KYb₀.₉₆Ce₀.₀₄S₂ (R-3m, no. 166) is known to have a room-temperature ML-estimated in-plane lattice constant of 4.13 angstroms. Cd₀.₀₆Zn₀.₉₄Te (F-43m, no. 216) is known to have a room-temperature ML-estimated in-plane lattice constant of 6.03 angstroms.